1. Mg3Zr2TaN6 (space group C2/m): ML-r2SCAN Pugh's ratio B/G 1.42